Approximate values from a learned model for materials that may not exist (not first-principles results):

[ML-r2SCAN] Mg4Si15Al [P4/mmm]: interband part of Im ε(ω) at a photon energy of 5 eV = 10.1
[ML-r2SCAN+U+rVV10] CsRb2MnCl5 [I4/mcm]: in-plane (ab) electron effective mass = 7.4 m₀
[ML-r2SCAN] GeRuS [Pmn2_1]: largest longitudinal piezoelectric charge coefficient = 2.5 pC/N
[ML-r2SCAN+rVV10] Ba2Li6Cu3Sb2As3 [P-3m1]: Debye characteristic temperature from the first moment of the phonon spectrum = 360 K
[ML-r2SCAN] OLaC4 [C2/m]: transverse acoustic velocity = 3.65 km s⁻¹
[ML-r2SCAN+U and HSE06] ordered Cd0.2Mg0.8O [Immm]: highest infrared-active longitudinal optical mode frequency = 683 cm⁻¹
[ML-r2SCAN+rVV10] Ba8Ac5Pu7Se29 [I-42m]: estimated electronic band gap Eg with SOC included = 0.25 eV
[ML-r2SCAN and r2SCAN+rVV10] Rb2NaBP2 [C2/m]: highest infrared-active longitudinal optical mode frequency = 1160 cm⁻¹
[ML-r2SCAN+rVV10] Rb4RhSbBr12 [P4/mmm]: electronic density of states at the Fermi level N(EF) = 0.242 per eV per atom
[ML-r2SCAN+SOC] LaTeF [P63/mmc]: conduction-band spin splitting = 0.0 meV
[ML-HSE06+SOC] Ge1−xSnx (x = 0.125)/Si1−xGex (x = 0.53125) heterostructure (substrate: Ge(110)): estimated Eg(Ge0.875Sn0.125) = 0.290 eV
[ML-r2SCAN] LiZnF3 [Cmcm]: maximum phonon gap = 0 cm⁻¹
[ML-r2SCAN shifted to the HSE06 gap] PrTaO4 [P2/c]: νd = 41.3
[ML-r2SCAN+rVV10 shifted to the HSE06 gap] C15H13ClN2OS [P-1]: birefringence value (Δn) at λ = 589 nm = 0.53
[ML-r2SCAN] Ca2LaRuO6 [R-3]: cohesive energy = 5.79 eV/atom
[ML-r2SCAN] hexagonal YH3 [P-3c1]: bulk modulus of elasticity = 79 GPa